* cubic rubidium orthovanadate (Rb3VO4) in Pm-3m, interstitial Rb (Rb(i)): ML-DD-RSH-CAM (remark: further charges may be stable) transition level above valence band (+1/0) 5.95 eV
* orthorhombic AlGaSe5Sr2 in Cmc21, Eu dopant on a Sr site (Eu(Sr)): ML-r2SCAN+rVV10 with HSE06 band edges (remark: further charges may be stable) transition level above valence band (+1/0) 0.85 eV
* trigonal barium antimonate (BaSb2O6) in P-31m, W dopant on a Sb site (W(Sb)): ML-r2SCAN with HSE06 band edges (remark: further charges may be stable) transition level above valence band (+1/0) 3.63 eV
* MgGeSb2 in I-42d, V on Ge's site: ML-DFT-HSE06 (remark: further charges may be stable) transition level above valence band (+1/0) 0.01 eV
* sulvanite-type copper vanadium selenide, Co dopant on a Se site (Co(Se)): ML-DFT-HSE06 (remark: further charges may be stable) transition level above valence band (+1/0) 0.32 eV
* monoclinic As4Ba2Sr3 in P21/c, C dopant on an As site (C(As)): ML-DFT-HSE06 (remark: further charges may be stable) transition level above valence band (+1/0) 0.61 eV
* triclinic HfO8Zr3 in P1, N dopant on an O site (N(O)): ML-r2SCAN with HSE06 band edges (remark: further charges may be stable) transition level above valence band (+1/0) 1.77 eV
* CaWO4 in I41/a, F on O's site: ML-DFT-HSE06 (remark: further charges may be stable) transition level above valence band (+1/0) 4.10 eV
* stannite-type silver zinc tin sulfide, Sb dopant on a Sn site (Sb(Sn)): ML-r2SCAN with HSE06 band edges (remark: further charges may be stable) transition level above valence band (+1/0) 0.84 eV
* monoclinic Mg2SeTe in Cm, Cr dopant on a Mg site (Cr(Mg)): ML-r2SCAN+rVV10 with HSE06 band edges (remark: further charges may be stable) transition level above valence band (+1/0) 0.69 eV
* orthorhombic barium carbonate (BaCO3) in Pnma, Cl dopant on an O site (Cl(O)): ML-DFT-HSE06 (remark: further charges may be stable) transition level above valence band (+1/0) 3.31 eV
* orthorhombic BiLaS4 in Amm2, Fe dopant on a Bi site (Fe(Bi)): ML-r2SCAN with HSE06 band edges (remark: further charges may be stable) transition level above valence band (+1/0) 0.32 eV
* orthorhombic HfLiS4Sb in Imma, Li vacancy defect (Vac(Li)): ML-r2SCAN+rVV10 with HSE06 band edges (remark: further charges may be stable) transition level above valence band (+1/0) 0.01 eV
* SrIn2O4 in Pnma, N on O's site: ML-DFT-HSE06 (remark: further charges may be stable) transition level above valence band (+1/0) 0.90 eV
* hexagonal molybdenum ditelluride (MoTe2) in P-6m2, Gd dopant on a Mo site (Gd(Mo)): ML-r2SCAN+rVV10 with HSE06 band edges (remark: further charges may be stable; 4f levels left out) transition level above valence band (+1/0) 0.19 eV
* monoclinic Ca2NiO6Rh in C2/m, Rh vacancy defect (Vac(Rh)): ML-DFT-HSE06 (remark: further charges may be stable) transition level above valence band (+1/0) 0.83 eV
* trigonal Ag4HfSe6Ti in P3, Ti on the Hf site (Ti(Hf)): ML-r2SCAN with HSE06 band edges (remark: further charges may be stable) transition level above valence band (+1/0) 0.01 eV
* monoclinic Ca2In2O5 in Cc, O vacancy defect (Vac(O)): ML-r2SCAN with HSE06 band edges (remark: further charges may be stable) transition level above valence band (+1/0) 2.57 eV
* trigonal Cu7Fe2S18Sr6Th3 in P3, Th on the Sr site (Th(Sr)): ML-DFT-HSE06 (remark: further charges may be stable) transition level above valence band (+1/0) 1.62 eV
* orthorhombic aluminum phosphate (AlPO4) in Cmmm, O vacancy defect (Vac(O)): ML-DD-RSH-CAM (remark: further charges may be stable) transition level above valence band (+1/0) 4.29 eV
* trigonal RbSe3Si in P-31m, Se vacancy defect (Vac(Se)): ML-r2SCAN+rVV10 with HSE06 band edges (remark: further charges may be stable) transition level above valence band (+1/0) 0.42 eV
* monoclinic strontium pyrovanadate (Sr2V2O7) in C2/m, Mo dopant on a vanadium site (Mo(V)): ML-DD-RSH-CAM (remark: further charges may be stable) transition level above valence band (+1/0) 4.85 eV
* monoclinic BeMoO3 in P21/c, interstitial Be (Be(i)): ML-r2SCAN with HSE06 band edges (remark: further charges may be stable) transition level above valence band (+1/0) 1.69 eV
* cubic Ba2CaO6Te in Fm-3m, Y dopant on a Ba site (Y(Ba)): ML-DD-RSH-CAM (remark: further charges may be stable) transition level above valence band (+1/0) 5.41 eV
* monoclinic Ag2HfS3 in C2/m, S on the Hf site (S(Hf)): ML-DFT-HSE06 (remark: further charges may be stable) transition level above valence band (+1/0) 0.26 eV
* triclinic C5H8LiNO4 in P1, O vacancy defect (Vac(O)): ML-DFT-HSE06 (remark: further charges may be stable) transition level above valence band (+1/0) 1.65 eV
* tetragonal Ag5RbS3 in P42/mnm, Ni dopant on an Ag site (Ni(Ag)): ML-r2SCAN+rVV10 with HSE06 band edges (remark: further charges may be stable) transition level above valence band (+1/0) 0.45 eV
* monoclinic AsGe2Hg2P3 in C2, La dopant on a Hg site (La(Hg)): ML-r2SCAN with HSE06 band edges (remark: further charges may be stable) transition level above valence band (+1/0) 0.47 eV
* triclinic Ga3N3OZn in P1, Fe dopant on a Ga site (Fe(Ga)): ML-DD-RSH-CAM (remark: further charges may be stable) transition level above valence band (+1/0) 0.24 eV
* YAsO3 in P21/m, H on O's site: ML-r2SCAN with HSE06 band edges (remark: further charges may be stable) transition level above valence band (+1/0) 2.50 eV
* trigonal CdHgSe2 in P3m1, Se on the Cd site (Se(Cd)): ML-r2SCAN+rVV10 with HSE06 band edges (remark: further charges may be stable) transition level above valence band (+1/0) 0.30 eV
* orthorhombic AsHgP in Pna21, interstitial P (P(i)): ML-r2SCAN+rVV10 with HSE06 band edges (remark: further charges may be stable) transition level above valence band (+1/0) 0.56 eV